Compound, Space group, System, Functional, Remark, Result
Ce4CoMn4Se8, "P63cm, no. 185", -, ML-r²SCAN, -, K/μ 2.1
C4H10N10O8V2Zn3, "C2/c, no. 15", -, ML-r2SCAN+rVV10, -, energy separation between the two highest valence bands 0.00 eV
leiteite (zinc metaarsenite), -, substitutional F impurity at the O site (F(O)), ML-HSE06, further charges may be stable, (0/−) charge transition level below the CBM 1.3 eV
Ba3ZrCu4Se8, Fm-3m, -, ML-r²SCAN, -, vibrational free energy at 600 K -213 meV/atom